Estimated by a model fitted to DFT

ML-estimated r2SCAN+rVV10 run on LaPb₃(110) [Pm3̄m] on top of NaCl(100) [Fm3̄m] (remark: this method failed a lab check: work of separation) finished: ideal work of separation = 0.3 J/m2